crystal; space group; functional; heat of formation [eV atom⁻¹]
CaHf2O2N2; R-3m; ML-DFT-r2SCAN; -2.69